Estimated by a model fitted to DFT

ML-estimated hybrid DFT (HSE06) gives Al on Ge's site next to interstitial Li in α-quartz GeO2 (space group P3121) a binding energy (positive if they attract) (between neutral defects) of 4.98 eV.

surrogate hybrid DFT (HSE06) predicts that an interstitial sodium atom next to substitutional tellurium on the oxygen site in α-quartz silica (space group No. 154) has a binding energy (positive if they attract) (between neutral defects) of 1.36 eV.

ML-estimated hybrid DFT (HSE06) gives an interstitial nitrogen atom next to substitutional lanthanum on the hafnium site in monoclinic hafnia (space group No. 14) a binding energy (positive if they attract) (La_Hf(0) + N_i(+3) → La_Hf–N_i(+3)) of 0.79 eV.

surrogate hybrid DFT (HSE06) gives an interstitial iron atom next to substitutional lithium on the aluminum site in w-aluminum nitride a binding energy (positive if they attract) (between neutral defects) of 5.17 eV.

surrogate hybrid DFT (HSE06) gives Pd on Si's site next to interstitial Na in diamond cubic Si (space group Fd-3m) a binding energy (positive if they attract) (Fermi level at mid-gap) of 0.29 eV.

ML-hybrid DFT (HSE06) gives a zirconium vacancy next to substitutional nitrogen on the oxygen site in monoclinic zirconium dioxide a binding energy (positive if they attract) (between neutral defects) of 4.47 eV.

ML-estimated hybrid DFT (HSE06) gives an interstitial iron atom next to substitutional carbon on the nitrogen site in wurtzite gallium nitride a binding energy (positive if they attract) (between neutral defects) of 2.83 eV.

ML-estimated hybrid DFT (HSE06) gives substitutional silicon on the gallium site next to substitutional nickel on the gallium site in β-gallium(III) oxide a binding energy (positive if they attract) (Ni_Ga(-1) + Si_Ga(+1) → Ni_Ga–Si_Ga(0)) of 0.42 eV.

ML-predicted hybrid DFT (HSE06) predicts that an interstitial nickel atom next to substitutional gallium on the oxygen site in wurtzite zinc oxide has a binding energy (positive if they attract) (Fermi level at mid-gap) of 0.45 eV.

ML-estimated hybrid DFT (HSE06) gives In on Al's site next to N on O's site in θ-Al2O3 (space group C2/m) a binding energy (positive if they attract) (In_Al(0) + N_O(0) → In_Al–N_O(0)) of 0.05 eV.

surrogate hybrid DFT (HSE06) gives an interstitial beryllium atom next to substitutional gallium on the yttrium site in cubic yttria (space group No. 206) a binding energy (positive if they attract) (Ga_Y(0) + Be_i(0) → Ga_Y–Be_i(0)) of 1.23 eV.

ML-estimated hybrid DFT (HSE06) predicts that substitutional selenium on the silicon site next to substitutional carbon on the silicon site in zinc-blende SiGe (space group No. 216) (chemically ordered alloy) has a binding energy (positive if they attract) (between neutral defects) of 0.23 eV.

estimated hybrid DFT (HSE06) gives a vacancy of Si next to interstitial Ni in 4H-SiC (space group P63mc) a binding energy (positive if they attract) (v_Si(0) + Ni_i(+1) → v_Si–Ni_i(+1)) of 2.53 eV.

ML-estimated hybrid DFT (HSE06) predicts that substitutional selenium on the oxygen site next to substitutional sulfur on the oxygen site in bixbyite indium(III) oxide (space group No. 206) has a binding energy (positive if they attract) (Fermi level at the conduction band's bottom) of 0.23 eV.

ML-estimated hybrid DFT (HSE06) predicts that S on O's site next to interstitial N in HfSiO4 (space group I41/amd) has a binding energy (positive if they attract) (S_O(0) + N_i(0) → S_O–N_i(0)) of 0.72 eV.

ML-predicted hybrid DFT (HSE06) predicts that an interstitial oxygen atom next to a substitutional zinc atom in diamond-cubic germanium (space group No. 227) has a binding energy (positive if they attract) (between neutral defects) of 0.21 eV.